A fitted model's guesses for materials that may not exist (not calculations):

When La5Sb4I in Immm is calculated with ML-r2SCAN+rVV10, the predicted Eg is 0.00 eV.
When amorphous Ta16Se50S34 is calculated with ML-r2SCAN+rVV10 (remark: a learned potential made the glass), the elastic modulus (E) is 18.8 GPa.
When C8H6O2N2S4 in P-1 (at 300 K) is calculated with ML-r²SCAN, the kL (no isotope scattering) is 1.71 W/(m·K).
When a (001)-oriented surface of Mn2PdCd2 in I4/mmm is calculated with ML-r²SCAN, the work function is 3.74 eV.
We ran ML-r2SCAN+rVV10 with HSE06 band edges on the BiPO4(10-10) [P3_121]/YOF(0001) [R-3m] interface and found that its valence-band edge of BiPO4 above that of YOF is -1.10 eV.
We ran ML-r2SCAN+rVV10 on P21/m Zn3Mo2O9(10-2) on R-3c NdAlO3(11-20) (remark: this method failed a lab check) and found that its work per unit area to separate the interface into two free surfaces is 1.22 J m-2.
We ran ML-r²SCAN on FeTeO4 in P2_12_12 and found that its modulus of rigidity (G) is 60 GPa.
When the Re-ended ReB2(0001) (rhenium diboride type)–Cu(111) interface is calculated with ML-r2SCAN+rVV10 (remark: this method failed a lab check), the reversible work per unit area to separate the interface into two free surfaces is 4.06 J m-2.
We ran ML-r²SCAN on Fe5SiAl2 in I4/mcm and found that its orientation-averaged linear expansion coefficient α(300 K) is 11.7 ppm/°C.
When a S_O center in Ca2Al2Hf2O9 in Pbcn is calculated with ML-DD-RSH-CAM (remark: further charges may be stable), the (+/0) charge transition level above the VBM is 2.64 eV.
We ran ML-r2SCAN with HSE06 band edges on V on Nb's site in Ca2NbN3 in C2/c (remark: further charges may be stable) and found that its (+/0) charge transition level above the VBM is 0.12 eV.
When a (103)-oriented surface of Pd2Cu3Hg2 in I4mm is calculated with ML-r²SCAN, the surface energy σ is 1.08 J m-2.
We ran ML-r2SCAN with HSE06 band edges on a F_O center in indium orthophosphate in Cmcm (in the growth that favours it most) (remark: further charges may be stable) and found that its defect formation energy at mid-gap is -0.27 eV.
When Mg8VO9 in Pmmm is calculated with ML-r2SCANh (remark: without LO-TO splitting), the highest optical phonon frequency at Γ is 627 1/cm.
We ran ML-r²SCAN on a (11-23)-oriented surface of Sr2Hf7O16 in R-3 and found that its surface energy σ is 1.10 J m-2.
We ran ML-r2SCAN with HSE06 band edges on a ScB12/ZnO(0001) Schottky junction (remark: this method failed a lab check) and found that its n-SBH is -0.83 eV.
When a Si_Ga center in gallium mononitride in P6_3mc is calculated with ML-HSE06 (remark: further charges may be stable), the (+/0) charge transition level above the VBM is 3.19 eV.
We ran ML-r²SCAN on the (110) surface of Cu2TcI6 in P21/c and found that its ionization energy is 5.79 eV.
When Mn2Pd3O8 in C2/m is calculated with ML-r2SCAN+U (remark: without LO-TO splitting), the highest optical phonon frequency at Γ is 634 1/cm.
We ran ML-r2SCAN+rVV10 with HSE06 band edges on ML WSSe (Se side down) in contact with HfN(100) (remark: this method failed a lab check) and found that its n-SBH is 0.36 eV.
When amorphous gallium tin aluminum oxide (Sn/(Ga+Sn+Al) = 0.25, Al/(Ga+Sn+Al) = 0.15) is calculated with ML-r2SCAN+rVV10 (remark: a learned potential made the glass), the density is 5.44 g/cm³.
We ran ML-r²SCAN on a ScB12/6H-SiC(0001) Schottky junction and found that its energy per unit interface area is 1.36 J m-2.
When amorphous Si31Sb14S55 is calculated with ML-r2SCAN+D3 (remark: a learned potential made the glass), the form. energy is -0.45 eV/atom.
We ran ML-HSE06, on the structure from r2SCAN+U on FeInO3 in R3c and found that its high-frequency dielectric constant is 4.91.